Surrogate-model predictions

Task: estimate the surrogate r2SCAN+rVV10 result for hexagonal MoTe2(0001) on a Rb2O(111) substrate.
Answer: work of separation W_sep 0.35 J/m²